Surrogate-model predictions

{"formula": "In(001) (I4/mmm) on C(100) (Fd-3m)", "xc": "ML-predicted r²SCAN+rVV10", "remark": "this method failed a lab check: work of separation", "separation work [J/m2]": 3.11}
{"formula": "TiSi2(010) (Fddd) on SrIn2P2(0001) (P63/mmc)", "xc": "ML-predicted r²SCAN+rVV10", "remark": "this method failed a lab check: work of separation", "separation work [J/m2]": 1.7}
{"formula": "I4/mcm CoSn2(110) on P-3m1 CaCd2Sb2(10-11)", "xc": "ML-predicted r²SCAN+rVV10", "remark": "this method failed a lab check: work of separation", "separation work [J/m2]": 0.94}
{"formula": "LaSn3(110) (Pm-3m) on TiRe(110) (Pm-3m)", "xc": "ML-predicted r²SCAN+rVV10", "separation work [J/m2]": 2.99}
{"formula": "NbSb2(10-1) (C2/m) on Nd(0001) (P63/mmc)", "xc": "ML-predicted r²SCAN+rVV10", "separation work [J/m2]": 2.1}
{"formula": "Pm-3m Ti3AlN(111) on Fm-3m Tl2PtCl6(111)", "xc": "ML-predicted r²SCAN+rVV10", "remark": "this method failed a lab check: work of separation", "separation work [J/m2]": 2.39}
{"formula": "TlCl(100) (Pm-3m) on GeS(001) (Pnma)", "xc": "ML-predicted r²SCAN+rVV10", "separation work [J/m2]": 0.24}
{"formula": "WN(10-10) (P-6m2) on SnNb2O6(100) (C2/c)", "xc": "ML-predicted r²SCAN+rVV10", "remark": "this method failed a lab check: work of separation", "separation work [J/m2]": 0.34}